# Values estimated by a neural network for known or invented materials (not simulated directly)

ML-r2SCAN gives Sc3Al4 (Immm) a transverse elastic wave velocity vt of 4.56 km/s. ML-r2SCAN gives La3Sr2Au2Si4 (Immm) a transverse elastic wave velocity vt of 2.41 km/s. ML-r2SCAN predicts that C2MgNi3Sn4 (P-4m2) has a transverse elastic wave velocity vt of 2.58 km/s. ML-r2SCAN predicts that α-Gd2Mo3O12 has a transverse elastic wave velocity vt of 2.40 km/s. ML-r²SCAN+U gives Mn2CeZrO6 (R3) a transverse elastic wave velocity vt of 3.21 km/s. ML-r2SCAN gives Na4TaO4(OH) (Pnma) a transverse elastic wave velocity vt of 2.77 km/s. ML-r2SCAN gives ZrIrZnSn (Pmmm) a transverse elastic wave velocity vt of 2.24 km/s. ML-r2SCAN predicts that Ta6Nb3Mo7W3 (Cmm2) has a transverse elastic wave velocity vt of 2.56 km/s.